| formula | functional | remark | result |
|---|---|---|---|
| CoSi2(110)/single-layer WSSe (Se side down) junction | ML-r2SCAN+rVV10 | - | work of adhesion W_adh for rigid separation 0.5 J m-2 |
| glassy Si24.1Hf11.4O51.6N12.9 | ML-r2SCAN+rVV10 | a learned potential made the glass | dens. 4.6 g/cc |